Surrogate-model predictions

| Crystal | Method | Remark | Result |
|---|---|---|---|
| I4/mmm Gd2BiO2(001) on P6/mmm CoSn(0001) | ML-estimated r²SCAN+rVV10 | - | work of separation per unit area 3.01 J/m2 |
| P6/mmm ZrB2(10-11) on P63/mmc VP(10-10) | ML-estimated r²SCAN+rVV10 | - | work of separation per unit area 2.77 J/m2 |
| Pt(100)/TiRu(110) interface | ML-estimated r²SCAN+rVV10 | - | work of separation per unit area 5.52 J/m2 |
| Ni(111)/Ta3N5(110) stack | ML-estimated r²SCAN+rVV10 | this method failed its lab check | interface separation energy 2.25 J/m2 |
| Pt3Ge(101)/Ru2B3(10-12) interface | ML-estimated r²SCAN+rVV10 | - | work of separation per unit area 3.87 J/m2 |
| NbP(001)/Si(100) interface | ML-estimated r²SCAN+rVV10 | this method failed a lab check: work of separation | work of separation per unit area 3.01 J/m2 |
| BaNbO3(110)/CoO(100) interface | ML-estimated r²SCAN+rVV10 | this method failed a lab check: work of separation | work of separation per unit area 1.04 J/m2 |
| I4/mcm Nb5Si3(101) on P21/c MoO2(100) | ML-estimated r²SCAN+rVV10 | - | work of separation per unit area 2.83 J/m2 |
| PdCoO2(01-12)/BaSnO3(100) interface | ML-estimated r²SCAN+rVV10 | this method failed a lab check: work of separation | work of separation per unit area 2.08 J/m2 |
| Cmcm CsCuO(110) on R-3 ZnTiO3(0001) | ML-estimated r²SCAN+rVV10 | - | work of separation per unit area 0.48 J/m2 |
| Nb2Se(001)/FePt(100) interface | ML-estimated r²SCAN+rVV10 | - | work of separation per unit area 2.55 J/m2 |
| I-42m Cu2HgGeS4(110) on Cc Ga2Se3(010) | ML-estimated r²SCAN+rVV10 | - | work of separation per unit area 0.86 J/m2 |
| Sb2TeSe2(0001)/RuGa2(001) interface | ML-estimated r²SCAN+rVV10 | - | work of separation per unit area 0.97 J/m2 |
| P-3m1 Ge2As2Te5(0001) on F-43m CdS(110) | ML-estimated r²SCAN+rVV10 | - | work of separation per unit area 0.26 J/m2 |
| CsAu(110)/LaScO3(001) interface | ML-estimated r²SCAN+rVV10 | - | work of separation per unit area 0.81 J/m2 |
| K(110)/Zr-terminated ZrB2(0001) stack | ML-estimated r²SCAN+rVV10 | this method has passed no lab check, and failed one on pairs that react | interface separation energy 1.3 J/m2 |